Values estimated by a neural network for possibly hypothetical materials (not calculations).

1. LiRhF4 (Cmmm, orthorhombic): ML-r²SCAN shifted to the HSE06 gap Abbe number 28.7
2. Rb4TlBr5 (I4/m, tetragonal): ML-r²SCAN shifted to the HSE06 gap + spin-orbit coupling Abbe number 21.1
3. Gd24ScGa7O48 (Cm): ML-r²SCAN shifted to the HSE06 gap Abbe number 42.8
4. Cs4B9S9 (P-1, triclinic): ML-r²SCAN shifted to the HSE06 gap Abbe number 23.8